Machine-learning estimates for real and hypothetical materials:

crystal, symmetry, system, functional, remark, result
Cs2MgPo2, "Ibam, #72", -, ML-r2SCAN+rVV10, -, estimated band gap 2.06 eV
MgHfMoO6, R3, -, ML-r²SCAN, -, static dielectric constant 26.1
C4K8Br2PuO3, "C2/c, #15", -, ML-r2SCAN+rVV10 and HSE06, -, static dielectric constant 7.2
C16H10BrNO3, "Imm2, #44", "(132) face, from the bulk band edges", ML-r²SCAN, -, ionization energy 5.74 eV
hexagonal molybdenum disulfide (0001)/indium monoselenide (0001) [P-6m2] heterointerface, -, -, ML-r2SCAN+rVV10 with HSE06 band edges, -, valence offset (film less substrate) -0.04 eV
Zn0.625Cd0.375Se/In0.5Al0.5As on Zn0.625Cd0.375Se(001), -, -, ML-HSE06+SOC, this method failed a lab check, hole barrier from the first layer into the second -0.63 eV
silver titanate, "Cmc2_1, #36", (130) face, ML-r²SCAN, -, surface energy 0.62 J/m²
"rhombohedral SrZrN2(10-14) covered by tetragonal yttrium disilicide (103), fit 2", -, -, ML-r2SCAN+rVV10 with HSE06 band edges, this method failed a lab check, electron barrier -0.13 eV
amorphous Al74B26 oxynitride with 32% N, -, -, ML-r2SCAN+rVV10, a learned potential made the glass, Young's modulus 161 GPa
Ag2HP3O9, P-1, "Ag migration by the vacancy mechanism, charge: 2, path: the easiest", ML-r2SCAN on a learned potential's paths, -, migration barrier 0.43 eV
vanadium pentoxide, "Cc, #9", Ru replacing vanadium (Ru_V), ML-r2SCAN with HSE06 band edges, further charges may be stable, transition level above valence band (0/-1) 2.46 eV
amorphous Sb15Te71Se14, -, -, ML-r2SCAN with HSE06's shift, a learned potential made the glass; this method failed a lab check, estimated Tauc gap 0.55 eV
Na5Br4Cl, "R-3m, #166", -, ML-r2SCAN+rVV10, -, bulk modulus 25.0 GPa
Sr10Y5Nb3Sb2O30, "C2/c, #15", "(221) face, from the bulk band edges", ML-r²SCAN, -, ionization energy 5.88 eV
amorphous (SrO)0.653(SiO2)0.327(Al2O3)0.02, -, -, ML-r2SCAN with HSE06's shift, a learned potential made the glass; this method failed a lab check, estimated Tauc gap 5.24 eV
Ca2CoMoO6, C2/m, -, ML-HSE06, -, estimated band gap 2.47 eV